A fitted model's guesses for real and hypothetical materials (not calculations)

| Compound | Symmetry | System | Method | Remark | Result |
|---|---|---|---|---|---|
| LiPd4HgCd4 | R3m | - | ML-HSE06+D3 | - | estimated electronic band gap 0.00 eV |
| cubic CdTe (110) covered by trigonal Te (10-10) | - | - | ML-r2SCAN+rVV10 | this method failed a lab check | ideal work of separation 0.24 J m⁻² |
| (10-2) La2TaMoN5 surface | P21 | - | ML-r²SCAN | - | vacuum work function 2.84 eV |
| MnSn5 | I4/mcm | neutral Vac_Sn defect, Sn-rich | ML-r²SCAN | - | energy of formation 0.50 eV |
| TlPbHfCl6 | P312 | - | ML-r2SCAN+U+rVV10 | - | estimated electronic band gap 3.12 eV |
| CdMgSe (Cd fraction 0.875)/AlAsSb (Sb fraction 0.875) heterojunction grown on GaSb(001) | - | - | ML-HSE06 + spin-orbit coupling | this method failed a lab check | hole barrier from Cd0.875Mg0.125Se into AlAs0.125Sb0.875 -1.21 eV |
| ZnInAlSe3S | P21/c | - | ML-r2SCAN and r2SCAN+rVV10 | - | ε_s 8.8 |
| AlAsSb (Sb fraction 0.375)/AlPSb (Sb fraction 0.625) heterojunction grown on GaAs(001) | - | - | ML-HSE06 + spin-orbit coupling | this method failed a lab check | electron barrier from AlAs0.625Sb0.375 into AlP0.375Sb0.625 -0.09 eV |
| Si0.28125Ge0.71875/In0.125Ga0.875As0.6875Sb0.3125 on GaAs(001) | - | - | ML-HSE06 + spin-orbit coupling | this method failed a lab check | electron barrier from Si0.28125Ge0.71875 into In0.125Ga0.875As0.6875Sb0.3125 -0.01 eV |
| C8H5F3OS | P21/c | - | ML-r²SCAN | without LO-TO splitting | highest-frequency Γ mode without LO–TO splitting 2963 1/cm |
| orthorhombic AlO2H (100) on a cubic SrTiO3 (100) substrate | - | - | ML-r2SCAN+rVV10 with HSE06 band edges | - | hole barrier from AlO2H into SrTiO3 -0.79 eV |
| Pnma PdSi(101) on Pm-3m SrHg(110) | - | - | ML-r2SCAN+rVV10 | this method failed a lab check | ideal work of separation 1.95 J m⁻² |
| Hf2Mg17Ni3Sn3N20 | P-1 | - | ML-HSE | - | optical dielectric constant 5.88 |
| monolayer WS2 on Ag(110) | - | - | ML-r2SCAN+rVV10 | - | work per unit area to rigidly separate the interface 0.70 J m⁻² |
| SiO2/HfO2 (amorphous, oxide dipole layer with Be/Th = 50/50) | - | - | ML-r²SCAN | a learned potential made the glass; this method failed a lab check; the HfO2 is largely crystalline | threshold voltage shift ΔV_th -0.206 V |
| Mg5Mn2O8 | Immm | - | ML-HSE | - | optical dielectric constant 3.64 |